Estimates for ideal, clean interfaces

ML-estimated r2SCAN+rVV10 run on FeB-type HfSi (111)–Ta (110) interface (remark: this method has passed no lab check, and failed one on pairs that react) finished: ideal work of separation (W_sep) = 3.74 J/m^2